Output of a DFT surrogate for real and hypothetical materials.

orthorhombic KFeO(CO₃) (Pnma) / ML-r2SCAN+U+rVV10 shifted to the HSE06 gap / threshold energy for direct absorption of 10 per micrometer: 3.77 eV
orthorhombic C₂₈H₂₈Ga₆ (Pnc2) / ML-r2SCAN+rVV10 shifted to the HSE06 gap / threshold energy for direct absorption of 10 per micrometer: 4.37 eV
CsLaMgBr6 (P-31c) / ML-r2SCAN+rVV10 shifted to the HSE06 gap / threshold energy for direct absorption of 10 per micrometer: 5.83 eV
monoclinic MnCr₂Se₃S (Cm) / ML-r2SCAN shifted to the HSE06 gap / threshold energy for direct absorption of 10 per micrometer: 2.00 eV
orthorhombic Sr₂MnO₄ (Pbam) / ML-r2SCAN shifted to the HSE06 gap / threshold energy for direct absorption of 10 per micrometer: 3.47 eV
monoclinic AlNi₃Ag₂Sn₂F₁₉ (Pc) / ML-r2SCAN+U shifted to the HSE06 gap / threshold energy for direct absorption of 10 per micrometer: 6.81 eV
orthorhombic SeH₄Cl₃ (Pnma) / ML-r2SCAN+rVV10 shifted to the HSE06 gap / threshold energy for direct absorption of 10 per micrometer: 4.92 eV
monoclinic Rb₂PbCd₂Te₄ (C2/m) / ML-r2SCAN+rVV10 shifted to the HSE06 gap / threshold energy for direct absorption of 10 per micrometer: 2.80 eV
triclinic C₁₆H₂₈N₂NiO₁₀Mo₄ (P1̄) / ML-r2SCAN+rVV10 shifted to the HSE06 gap / threshold energy for direct absorption of 10 per micrometer: 4.19 eV
orthorhombic TlScMo₂O₈ (Pnma) / ML-r2SCAN shifted to the HSE06 gap / threshold energy for direct absorption of 10 per micrometer: 5.02 eV
triclinic Rb₄Sn₃Br₅Cl₄F (P1̄) / ML-r2SCAN+rVV10 shifted to the HSE06 gap / threshold energy for direct absorption of 10 per micrometer: 3.39 eV
monoclinic CuAuGeSe₃ (Cc) / ML-r2SCAN shifted to the HSE06 gap + SOC / threshold energy for direct absorption of 10 per micrometer: 1.59 eV